These calculated values have been blurred a little, so none is exact.

With the approximate r2SCAN+rVV10 functional, the unrelaxed W<sub>sep</sub> for monolayer HfSe2 on NbC(100) works out to about 0.6 J m-2.
For a film of V<sub>3</sub>Tc on ZrO<sub>2</sub> (remark: a learned potential made the glass), the rigid work of separation at the approximate DFT-r2SCAN level of theory is about 3.32 J m-2.
With approximate DFT-r2SCAN, the rigid work of separation for a film of OsSr on HfO<sub>2</sub> (remark: a learned potential made the glass) is about 1.9 J m-2.
The approximate r2SCAN+rVV10 prediction for the unrelaxed W<sub>sep</sub> of monolayer Bi2Te3 on TiN(110) is 1.0 J m-2.
